Neural-network predictions for real and hypothetical materials (not first-principles results).

## amorphous Zr32Y29Fe21Hf18 oxide
ML-r2SCAN+rVV10 results
remark: a learned potential made the glass
Young's modulus: 125 GPa

## amorphous Zr16.6Ti13.9La3.4O66.1
ML-r2SCAN+rVV10 results
remark: a learned potential made the glass
Young's modulus: 125 GPa

## amorphous iridium-germanium (39 at.% Ir and 61 at.% Ge)
ML-r2SCAN meta-GGA results
remark: a learned potential made the glass; the modulus is about 15% above a fully relaxed glass's
Young's modulus: 96 GPa

## amorphous Zr61Si23Nb13Zn3 oxide
ML-r2SCAN+rVV10 results
remark: a learned potential made the glass
Young's modulus: 109 GPa

## amorphous Hf19Si11.3Zr3O66.7
ML-r2SCAN+rVV10 results
remark: a learned potential made the glass
Young's modulus: 111 GPa

## amorphous germanium-arsenic-selenium (13 at.% Ge, 21 at.% As and 66 at.% Se)
ML-r2SCAN+rVV10 results
remark: a learned potential made the glass
Young's modulus: 13.9 GPa

## amorphous gallium-germanium-antimony-tellurium (8 at.% Ga, 14 at.% Ge, 15 at.% Sb and 63 at.% Te)
ML-r2SCAN+rVV10 results
remark: a learned potential made the glass
Young's modulus: 22.5 GPa

## amorphous Zn14.7Si10Ga9.6Sn5.6O60.2
ML-r2SCAN+rVV10 results
remark: a learned potential made the glass
Young's modulus: 93 GPa

## amorphous Ge17.3Ti16O66.7
ML-r2SCAN+rVV10 results
remark: a learned potential made the glass
Young's modulus: 70 GPa

## amorphous magnesium-carbon-hydrogen (37 at.% Mg, 60 at.% C and 3 at.% H, 2.129 g/cc)
ML-r2SCAN+rVV10 results
remark: a learned potential made the glass
Young's modulus: 120 GPa

## amorphous Ge19.1Ti7Ta4.7Ba2.7O66.6
ML-r2SCAN+rVV10 results
remark: a learned potential made the glass
Young's modulus: 63 GPa

## amorphous Hf88Y12 oxynitride with 22% N
ML-r2SCAN+rVV10 results
remark: a learned potential made the glass
Young's modulus: 152 GPa

## iron-nickel-gallium-silicon glass (60 at.% Fe, 22 at.% Ni, 9 at.% Ga and 9 at.% Si)
ML-r2SCAN meta-GGA results
remark: a learned potential made the glass; the modulus is about 15% above a fully relaxed glass's
Young's modulus: 137 GPa

## amorphous Zn20.3In16.3Ga7.5O55.9
ML-r2SCAN+rVV10 results
remark: a learned potential made the glass
Young's modulus: 101 GPa

## amorphous Al66Se23P6Si5 oxide
ML-r2SCAN+rVV10 results
remark: a learned potential made the glass
Young's modulus: 101 GPa

## amorphous B26Hf11.7O62.3
ML-r2SCAN+rVV10 results
remark: a learned potential made the glass
Young's modulus: 68 GPa

## amorphous Zn25.3Si10.9Ba5.7Sn1.7O56.3
ML-r2SCAN+rVV10 results
remark: a learned potential made the glass
Young's modulus: 73 GPa

## amorphous Al18.4Si15.8In2.6O63.2
ML-r2SCAN+rVV10 results
remark: a learned potential made the glass
Young's modulus: 99 GPa

## aluminum-silicon glass (86 at.% Al and 14 at.% Si, 2.259 g/cc)
ML-r2SCAN+rVV10 results
remark: a learned potential made the glass
Young's modulus: 96 GPa

## amorphous Ga80Zn11Zr9 oxide
ML-r2SCAN+rVV10 results
remark: a learned potential made the glass
Young's modulus: 114 GPa

## amorphous Hf57Ti18Al14La11
ML-r2SCAN meta-GGA results
remark: a learned potential made the glass; the modulus is about 15% above a fully relaxed glass's
Young's modulus: 77 GPa

## tantalum-copper-hafnium glass (55 at.% Ta, 23 at.% Cu and 22 at.% Hf)
ML-r2SCAN meta-GGA results
remark: a learned potential made the glass; the modulus is about 15% above a fully relaxed glass's
Young's modulus: 114 GPa

## amorphous Al54Co46 oxide
ML-r2SCAN+rVV10 results
remark: a learned potential made the glass
Young's modulus: 139 GPa

## amorphous SiCN:H (31 at.% Si, 32 at.% C, 25 at.% N and 12 at.% H, 2.905 g/cc)
ML-r2SCAN+rVV10 results
remark: a learned potential made the glass
Young's modulus: 275 GPa